Machine-learning estimates, not calculations

ML-predicted HSE06 gives the F_i-Ni_i complex in c-Si a binding energy for F_i(+1) + Ni_i(0) → F_i–Ni_i(+1) of 0.21 eV.
ML-estimated r2SCAN gives C migration by the vacancy mechanism in Ga2O3 [C2/m] (β-phase, on Ga's site, paired with a vacancy of Ga, charge -2) a migration barrier of 2.96 eV.
ML-HSE06 predicts that Si on the Hf site next to interstitial Co in monoclinic HfO2 [P21/c] has a binding energy (positive if they attract) (Si_Hf(-2) + Co_i(0) → Si_Hf–Co_i(-2)) of 1.2 eV.
ML-estimated HSE06 predicts that Sb at a site normally held by Ga with the Si-on-O substitution as its nearest neighbour in InGaZnO4 [P2/m] (an ordered alloy) has a binding energy (Fermi level at the conduction band's bottom) of 2.3 eV.
ML-estimated HSE06 gives a nearest-neighbor pair of a Na_i interstitial and an extra, interstitial H atom in cubic Sc2O3 a binding energy for all-neutral constituents of 3.89 eV.
ML-estimated HSE06 gives S on P's site next to interstitial Li in zinc-blende InP [F-43m] (remark: shallow levels aren't counted) a ε(+2/0) referenced to the valence band edge of 1.35 eV.
ML-estimated HSE06 predicts that O substituting for N in the first coordination shell of Fe on the B sublattice in h-BN [P63/mmc] has a charge-neutral pair binding energy of 4.35 eV.
ML-estimated HSE06 predicts that As on Si's site next to Mn on Si's site in ZrSiO4 [I41/amd] (remark: shallow levels aren't counted) has a thermodynamic charge transition level (+2/+1) from the valence band of 1.48 eV.
ML-HSE06 gives the nearest-neighbour pair of the Sc_Ga substitutional defect and interstitial H in zinc-blende GaAs [F-43m] a binding energy of the neutral pair of 0.25 eV.
ML-predicted HSE predicts that a complex of a substitutional Si atom and a substitutional vanadium atom in Ge has a binding energy (positive if they attract) (between neutral defects) of -0.02 eV.
surrogate HSE06 predicts that Ti on Zn's site next to interstitial Na in wurtzite ZnO has a binding energy associated with Ti_Zn(+1) + Na_i(+1) + e⁻ → Ti_Zn–Na_i(+1) of -0.33 eV.
ML-estimated HSE06 predicts that I on N's site next to O on N's site in orthorhombic Si2N2O (remark: shallow levels aren't counted) has a charge transition level (-1/-3) below the conduction band minimum of 0.4 eV.
ML-estimated HSE06 gives S substituting for O next to interstitial Fe in bixbyite In2O3 a binding energy of the pair in charge state 0 of 0.12 eV.
ML-predicted HSE06 gives the nearest-neighbour pair of C at a site normally held by Ga and the Cu interstitial in wurtzite GaN [P63mc] (remark: shallow levels aren't counted) a +3/+2 thermodynamic level below the CBM of 2.98 eV.
ML-estimated HSE06 gives Cl substituting for O and Ag on the Ti sublattice side by side in rutile (TiO2) a binding energy (positive if they attract) (between neutral defects) of 3.4 eV.
surrogate HSE06 gives the K_i-Mn_i complex in β-Si3N4 (remark: shallow levels aren't counted) a (+3/+2) level measured from the valence band maximum of 1.04 eV.
estimated HSE06 gives a complex of As in place of one Si atom and Mo on the C site in 4H-SiC (remark: shallow levels aren't counted) an energy of the +3/+2 transition below the conduction band bottom of 2.45 eV.
estimated HSE06 predicts that a complex of barium in place of one zirconium atom and lanthanum in place of one zirconium atom in monoclinic ZrO2 [P21/c] has a binding energy of the neutral pair of 0.63 eV.
surrogate HSE06 predicts that the Te-on-O substitution in the first coordination shell of the Sn_La substitutional defect in hexagonal La2O3 has a charge-neutral pair binding energy of 1.13 eV.
ML-HSE06 predicts that interstitial Cl beside C replacing an Al atom in wurtzite AlN (remark: shallow levels aren't counted) has a transition level above valence band (-2/-4) of 5.35 eV.
ML-estimated HSE06 gives one Ba atom in place of a host Al atom and In substituting for Al on neighbouring sites in theta-Al2O3 [C2/m] a neutral complex dissociation energy of 0.11 eV.
ML-estimated r2SCAN predicts that vacancy-mediated Br diffusion in Nb [Im-3m] (bcc, on Nb's site, paired with a vacancy of Nb) has an energy barrier for diffusion (excluding formation) of 1.12 eV.
estimated HSE06 predicts that an interstitial Mn atom adjacent to substitutional Ta on the Ge site in alpha-quartz GeO2 [P3121] has a binding energy (positive if they attract) (Ta_Ge(+1) + Mn_i(0) → Ta_Ge–Mn_i(+1)) of 0.46 eV.
surrogate HSE06 gives a nearest-neighbor pair of an O_i interstitial and substitutional Be on the Zn sublattice in zinc-blende ZnS [F-43m] (remark: shallow levels aren't counted) a transition level below conduction band (+1/0) of 3.08 eV.